Estimates for ideal, clean interfaces

When rhombohedral Ti8C5(0001) on top of tetragonal AuI(001) is calculated with surrogate r2SCAN+rVV10 (remark: this method failed a lab check: work of separation), the work of separation per unit area is 2.08 J m⁻².

We ran surrogate r2SCAN+rVV10 on P4/mbm Hf3Ge2(110) on R-3m RbDyO2(10-14) (remark: this method failed a lab check: work of separation) and found that its work of separation per unit area is 1.7 J m⁻².

When I-4 Ni3P(110) on P63/mmc Re(0001) is calculated with surrogate r2SCAN+rVV10, the work of separation per unit area is 3.81 J m⁻².

When cubic TiC(100) on top of body-centered cubic Nb(100) is calculated with surrogate r2SCAN+rVV10, the work of separation per unit area is 3.77 J m⁻².

When tetragonal Ta2Ni(211) on top of monoclinic TaS3(10-1) is calculated with surrogate r2SCAN+rVV10, the work of separation per unit area is 2.75 J m⁻².

When body-centered cubic Nb(100) on top of cubic MgTe2(100) is calculated with surrogate r2SCAN+rVV10 (remark: this method failed a lab check: work of separation), the work of separation per unit area is 2.74 J m⁻².

We ran surrogate r2SCAN+rVV10 on rhombohedral PtTe(0001) on top of tetragonal NbRu(110) and found that its work of separation per unit area is 2.36 J m⁻².

We ran surrogate r2SCAN+rVV10 on Fd-3m Si(110) on P-43m Cu3VS4(110) and found that its work of separation per unit area is 1.31 J m⁻².

We ran surrogate r2SCAN+rVV10 on monoclinic Co2Al9(001) on top of rhombohedral Ti8C5(01-12) and found that its work of separation per unit area is 3.22 J m⁻².

We ran surrogate r2SCAN+rVV10 on Pm-3m KHgF3(100) on C2/c GdNbO4(110) and found that its work of separation per unit area is 1.63 J m⁻².

When tetragonal TiAl(101) on top of hexagonal AgCoO2(0001) is calculated with surrogate r2SCAN+rVV10 (remark: this method failed a lab check: work of separation), the work of separation per unit area is 2.66 J m⁻².

When Im-3m Fe(110) on I-42d CdSiAs2(110) is calculated with surrogate r2SCAN+rVV10 (remark: this method failed a lab check: work of separation), the work of separation per unit area is 2.4 J m⁻².

We ran surrogate r2SCAN+rVV10 on Fm-3m ScAs(100) on P63/mmc Ti(10-10) and found that its work of separation per unit area is 2.56 J m⁻².

When Fd-3m TiW(110) [bcc (110)] on Pa-3 SrN2O6(110) is calculated with surrogate r2SCAN+rVV10 (remark: this method failed a lab check: work of separation), the work of separation per unit area is 3.16 J m⁻².

When Nb(110) on Sr-ended SrZrO3(101) (orthorhombic perovskite structure) is calculated with surrogate r2SCAN+rVV10 (remark: this method failed a lab check: a work of adhesion's change between two substrates), the interface separation energy is 1.22 J m⁻².

We ran surrogate r2SCAN+rVV10 on body-centered cubic Li(100) on top of cubic FeS2(100) (remark: this method failed a lab check: work of separation) and found that its work of separation per unit area is 1.71 J m⁻².

When hexagonal Ta2GaC(0001) on top of body-centered cubic Nb(110) is calculated with surrogate r2SCAN+rVV10, the work of separation per unit area is 5.4 J m⁻².

We ran surrogate r2SCAN+rVV10 on hexagonal Y5Ge3(10-10) on top of Fe2P-type Pd2Si(10-10) and found that its work of separation per unit area is 3.11 J m⁻².

When antifluorite Ir2P(100) on top of orthorhombic AlInN2(100) [wurtzite (11-20)] is calculated with surrogate r2SCAN+rVV10 (remark: this method failed a lab check: work of separation), the work of separation per unit area is 3.05 J m⁻².

We ran surrogate r2SCAN+rVV10 on D88 Ti5Si3(0001) on top of face-centered cubic Ni(111) and found that its work of separation per unit area is 4.39 J m⁻².

When cubic C(111) on top of tetragonal CuGaS2(110) is calculated with surrogate r2SCAN+rVV10, the work of separation per unit area is 1.79 J m⁻².

When Fe(110) in contact with Ta3N5(011) (pseudobrookite structure) is calculated with surrogate r2SCAN+rVV10 (remark: this method failed its lab check), the interface separation energy is 2.45 J m⁻².

When rhombohedral NaYS2(10-14) on top of tetragonal Bi2OS2(001) is calculated with surrogate r2SCAN+rVV10, the work of separation per unit area is 0.81 J m⁻².

When La(001) on YVO4(100) (zircon structure) is calculated with surrogate r2SCAN+rVV10 (remark: this method failed a lab check: a work of adhesion's change between two substrates), the interface separation energy is 1.64 J m⁻².

We ran surrogate r2SCAN+rVV10 on antiferroelectric PbZrO3(001) on top of cubic NbRuSb(100) and found that its work of separation per unit area is 1.51 J m⁻².

When orthorhombic Ba2ZnSb2(010) on top of cubic MnS(100) is calculated with surrogate r2SCAN+rVV10, the work of separation per unit area is 0.69 J m⁻².

We ran surrogate r2SCAN+rVV10 on D03 LaMg3(110) on top of hexagonal Nb2GaC(0001) and found that its work of separation per unit area is 2.92 J m⁻².

We ran surrogate r2SCAN+rVV10 on monoclinic Pt3Si(10-1) on top of cubic LiBr(110) (remark: this method failed a lab check: work of separation) and found that its work of separation per unit area is 0.68 J m⁻².

When Rh(111) on RhSi(110) (FeSi structure) is calculated with surrogate r2SCAN+rVV10 (remark: this method has passed no lab check, and failed one on pairs that react), the interface separation energy is 4.02 J m⁻².

We ran surrogate r2SCAN+rVV10 on tetragonal SnO2(100) on top of cubic RuSi(100) and found that its work of separation per unit area is 1.9 J m⁻².

We ran surrogate r2SCAN+rVV10 on I41/amd Sn(100) on I4/mcm CuAl2(211) and found that its work of separation per unit area is 1.44 J m⁻².

We ran surrogate r2SCAN+rVV10 on cubic RuAl(111) on top of orthorhombic PbBr2(001) (remark: this method failed a lab check: work of separation) and found that its work of separation per unit area is 1.39 J m⁻².